Compound  Symmetry  Method  Remark  Result
CoSr2Cu9  P4/mmm  ML-r2SCAN  -  interband imaginary permittivity ε″ at 2 eV 13.2
yttrium(0001)/lanthanum scandate (001) interface  -  ML-r2SCAN+rVV10  this method failed a lab check  Young contact angle θ<sub>Y</sub> 53 deg